Predictions of a model fitted to DFT for materials that may not exist

We ran ML-r²SCAN on the Nb/CdSe(10-10) contact and found that its areal energy density of the interface is 0.10 J/m².